Predictions of a model fitted to DFT

Sc2TiPd4As4 (Pm) | ML-DFT-r2SCAN | bulk elastic modulus 122 GPa
TiBi (001) surface (P4/nmm) | ML-rev-vdW-DF2 | vacuum work function 4.52 eV
CaO(100) (Fm-3m)/CdZnTe2(100) (P-4m2) [zincblende (110)] heterointerface | ML-r²SCAN+rVV10 with HSE06 band edges | E_v(CaO) - E_v(CdZnTe2) -1.38 eV
a-HfSiO4 with a Tl metal gate | ML-DFT-r2SCAN (remark: a learned potential made the glass) | W_sep (unrelaxed) 0.23 J/m^2
Hf3GeMg2 (10-11) surface (P63/mmc) | ML-DFT-r2SCAN | surface energy 1.47 J/m^2
Ba3Zn5La2O11 (C2/m) | ML-DFT-r2SCAN | modulus of rigidity 43.1 GPa
Co77Hf18Mo5 glass (at.%) | ML-DFT-r2SCAN (remark: a learned potential made the glass) | formation energy relative to the pure elements 0.00 eV/atom
Ni5SiB (221) surface (P4/nbm) | ML-DFT-r2SCAN | adsorption energy E_ads of N at the r2SCAN level -0.61 eV
Co2PdSn4 (R-3m) | ML-DFT-r2SCAN | plasma frequency 4.41 eV
amorphous (SrO)0.93(SiO2)0.07 | ML-r²SCAN with HSE06's shift (remark: a learned potential made the glass; this method failed a lab check) | predicted Tauc gap energy E_T 3.80 eV
amorphous Ge0.55Mg0.27Ta0.18O1.301N0.346 | an ML model of a learned potential | density ρ 4.65 g/cc
TiPd5Hg2 (I4/mmm) | ML-DFT-r2SCAN | plasma frequency 3.15 eV